Rough figures, taken from calculations and perturbed at random

Q: What does approximate HSE06 give for Al on Hf's site in polar orthorhombic HfO2 (remark: the host may rearrange around Al_Hf(+1))?
A: The ε(+1/0) measured down from the conduction band edge is 5.52 eV.